A fitted model's guesses.

As2CuO6 (space group R-3, No. 148), temperature: 300 K
functional: ML-DFT-r2SCAN
4ph percentage of the scattering rate of heat-carrying modes: 6.2